Crystal  Space group  System  Theory  κ_lat without phonon-isotope scattering [W/m-K]
Cd2ScCr3Se8  R-3m  at 300 K  ML-r2SCAN  7